ML estimates for possibly hypothetical materials (not calculations):

crystal & theory & remark & static dielectric constant \\
\hline
a-Hf₀.₇₄Ta₀.₁₈Al₀.₀₈O₂.₀₅ & ML-r2SCAN & a learned potential made the glass & 18.5 \\
a-Si₀.₇₉Al₀.₂₁OxNy (N/(N+O) = 0.5) & ML-r2SCAN & a learned potential made the glass & 7.07 \\
a-Nb₀.₉₁Sc₀.₀₉O₂.₄₁ & ML-r2SCAN & a learned potential made the glass & 23.2 \\
a-Si₀.₇₂Al₀.₁₉B₀.₀₉OxNy (N/(N+O) = 0.1) & ML-r2SCAN & a learned potential made the glass & 4.63 \\